# Properties predicted by machine learning for materials that may not exist

ML-r²SCAN+rVV10 run on a-B-Si-Hf-O-N (cation ratio B:Si:Hf = 56:35:9, N/(N+O) = 0.19) (remark: a learned potential made the glass) finished: energy of formation from the elements = -2.4 eV atom⁻¹
ML-r²SCAN+rVV10 run on amorphous Si89Ni11 oxynitride with 58% N (remark: a learned potential made the glass) finished: energy of formation from the elements = -1.7 eV atom⁻¹
ML-r²SCAN+rVV10 run on a-Cu–Ge–Sb–Te (14 at.% Cu, 37 at.% Ge, 12 at.% Sb and 37 at.% Te) (remark: a learned potential made the glass) finished: energy of formation from the elements = 0.1 eV atom⁻¹
ML-r²SCAN+rVV10 run on amorphous titanium zirconium hafnium oxide (Zr/(Ti+Zr+Hf) = 0.13, Hf/(Ti+Zr+Hf) = 0.12) (remark: a learned potential made the glass) finished: energy of formation from the elements = -3.4 eV atom⁻¹
ML-r²SCAN+rVV10 run on a-AlHfYZrOx (Al:Hf:Y:Zr = 34:27:22:17) (remark: a learned potential made the glass) finished: energy of formation from the elements = -3.6 eV atom⁻¹
ML-r²SCAN+rVV10 run on a-Al-La-Hf-O-N (cation ratio Al:La:Hf = 48:28:24, N/(N+O) = 0.28) (remark: a learned potential made the glass) finished: energy of formation from the elements = -2.9 eV atom⁻¹
ML-r²SCAN+rVV10 run on a-HfZrLaOx (Hf:Zr:La = 53:39:8) (remark: a learned potential made the glass) finished: energy of formation from the elements = -3.7 eV atom⁻¹
ML-r²SCAN+rVV10 run on a-Ca–Ge–Se (30 at.% Ca, 55 at.% Ge and 15 at.% Se) (remark: a learned potential made the glass) finished: energy of formation from the elements = -0.6 eV atom⁻¹